Surrogate-model predictions

Fm-3m NdSb(100) on P21/c Ba2Bi2O5(100) / surrogate r2SCAN+rVV10 (remark: this method failed a lab check: work of separation) / work of separation per unit area 0.9 J/m2
I41/amd Sn(100) on Fdd2 Ba3P4(110) / surrogate r2SCAN+rVV10 (remark: this method failed a lab check: work of separation) / work of separation per unit area 0.7 J/m2
hexagonal ZrTe (11-20)/cubic LiF (100) / surrogate r2SCAN+rVV10 (remark: this method failed a lab check: work of separation) / work of separation per unit area 0.2 J/m2
AgMg (110) on La<sub>2</sub>SiO<sub>5</sub> (100) / surrogate r2SCAN+rVV10 (remark: this method failed a lab check: a work of adhesion's change between two substrates) / interface separation energy 1 J/m2
cubic TaIr<sub>3</sub> (100)/cubic SrZrO<sub>3</sub> (100) / surrogate r2SCAN+rVV10 (remark: this method failed a lab check: work of separation) / work of separation per unit area 2.2 J/m2
hexagonal TaB<sub>2</sub> (0001)/orthorhombic AlGaN<sub>2</sub> (010) [wurtzite (10-10)] / surrogate r2SCAN+rVV10 (remark: this method failed a lab check: work of separation) / work of separation per unit area 3.9 J/m2
tetragonal NbIr (100)/orthorhombic TlI (010) / surrogate r2SCAN+rVV10 (remark: this method failed a lab check: work of separation) / work of separation per unit area 1.3 J/m2
AgMg(110) on MgGa2O4(001) (spinel structure) / surrogate r2SCAN+rVV10 (remark: this method failed a lab check: a work of adhesion's change between two substrates) / interface separation energy 0.8 J/m2
cubic AuZn (111)/trigonal SiTe<sub>2</sub> (01-11) / surrogate r2SCAN+rVV10 / work of separation per unit area 1 J/m2
tetragonal TaMoN (001)/monoclinic ZnWO<sub>4</sub> (010) / surrogate r2SCAN+rVV10 (remark: this method failed a lab check: work of separation) / work of separation per unit area 1.1 J/m2
cubic LiI (100)/orthorhombic PdSe<sub>2</sub> (001) / surrogate r2SCAN+rVV10 / work of separation per unit area 0.4 J/m2
cubic ZrRu (111)/monoclinic TiO (001) / surrogate r2SCAN+rVV10 / work of separation per unit area 3 J/m2
Pb (111) on Ta<sub>2</sub>O<sub>5</sub> (111) / surrogate r2SCAN+rVV10 (remark: this method failed a lab check: a work of adhesion's change between two substrates) / interface separation energy 0.4 J/m2
P4/mbm YB4(001) on Pm-3m K3OI(110) / surrogate r2SCAN+rVV10 (remark: this method failed a lab check: work of separation) / work of separation per unit area 0.6 J/m2
hexagonal Re (10-10)/tetragonal TaBO<sub>4</sub> (110) / surrogate r2SCAN+rVV10 (remark: this method failed a lab check: work of separation) / work of separation per unit area 2.1 J/m2
orthorhombic NiGe (101)/cubic MgPd (110) / surrogate r2SCAN+rVV10 / work of separation per unit area 2.6 J/m2
F-43m GaSb(111)A on Pnma TlAgTe(001) / surrogate r2SCAN+rVV10 / work of separation per unit area 0.6 J/m2
rhombohedral YOF (0001)/trigonal Ho<sub>2</sub>O<sub>2</sub>Se (0001) / surrogate r2SCAN+rVV10 / work of separation per unit area 1.5 J/m2
Ce (111) on LaAlO<sub>3</sub> (10−14) / surrogate r2SCAN+rVV10 (remark: this method failed a lab check: a work of adhesion's change between two substrates) / interface separation energy 1.9 J/m2
P63/mmc Ti(0001) on I4/mmm VNi3(112) / surrogate r2SCAN+rVV10 / work of separation per unit area 5.2 J/m2
tetragonal Pt<sub>2</sub>Si (100)/cubic ThSe (100) / surrogate r2SCAN+rVV10 / work of separation per unit area 2.5 J/m2
cubic V (110)/cubic NiMnSb (110) / surrogate r2SCAN+rVV10 / work of separation per unit area 4.1 J/m2
cubic LaMg<sub>2</sub> (100)/cubic ZrW<sub>2</sub> (100) / surrogate r2SCAN+rVV10 / work of separation per unit area 3.1 J/m2
orthorhombic Y<sub>3</sub>Ge<sub>5</sub> (001)/cubic HoAs (100) / surrogate r2SCAN+rVV10 / work of separation per unit area 1.2 J/m2